According to ML-r2SCAN+rVV10, Sb7Te in R-3m has a bulk modulus of 40 GPa.
According to ML-DFT-r2SCAN, Ca<sub>6</sub>Ga<sub>4</sub>Cu<sub>12</sub>Pd<sub>2</sub>Pt<sub>15</sub> in P4/mmm, tetragonal has a bulk modulus of 144 GPa.
At the ML-DFT-r2SCAN level, In4GeSb2Se in I-42m shows a bulk modulus of 45 GPa.
At the ML-r2SCAN+rVV10 level, ordered Rb<sub>1.5</sub>K<sub>0.5</sub>MoO<sub>4</sub> in P-3m1, trigonal shows a bulk modulus of 32 GPa.
At the ML-r2SCAN+U level, K<sub>3</sub>Ti<sub>8</sub>O<sub>17</sub> in Cm, monoclinic shows a bulk modulus of 128 GPa.
At the ML-r2SCAN+rVV10 level, La2AsN in P4/nmm shows a bulk modulus of 74 GPa.
According to ML-r2SCAN+rVV10, Sr3Sn3Bi6Sb4N2 in C2/m has a bulk modulus of 33 GPa.
At the ML-DFT-r2SCAN level, Mg<sub>3</sub>S<sub>4</sub> in Fd-3m, cubic shows a bulk modulus of 64 GPa.
At the ML-r2SCAN+rVV10 level, Cd5Te3 in P4/nmm shows a bulk modulus of 35 GPa.
At the ML-DFT-r2SCAN level, ordered Ba<sub>1.5</sub>Ca<sub>4.5</sub>Ni in Immm, orthorhombic shows a bulk modulus of 16 GPa.
According to ML-DFT-r2SCAN, Co<sub>2</sub>NiGe<sub>3</sub> in Pnma, orthorhombic has a bulk modulus of 157 GPa.
At the ML-DFT-r2SCAN level, LiRb3S4 in P4/mcc shows a bulk modulus of 21 GPa.